Predictions of a model fitted to DFT for known or invented materials (not first-principles results).

When SiC(110) (F4̄3m) grown on ScPt(110) is calculated with ML-r2SCAN+rVV10 (remark: this method failed a lab check), the work of separation is 3.17 J/m².
When AlP/In0.125Al0.875As on GaAs0.375P0.625(001) is calculated with ML-HSE06 with spin–orbit coupling (remark: this method failed a lab check), the electron barrier from the first layer into the second is 0.23 eV.